Neural-network predictions for materials that may not exist.

Mn₈Bi₁₆O₃₃ (space group P1, no. 1) by ML-r²SCAN+U => incompressibility 55 GPa
α-FeSi₂/3C-SiC (100) by ML-r2SCAN meta-GGA => interface energy E_int 2.02 J m-2